# Properties predicted by machine learning

Al5In10Ga5Sb16As4 (100) surface (P-1, triclinic) by ML-DFT (r2SCAN) → surface energy 0.5 J/m2
Nb3AuC (130) surface (Cmcm, orthorhombic) by ML-DFT (r2SCAN) → surface energy 2.1 J/m2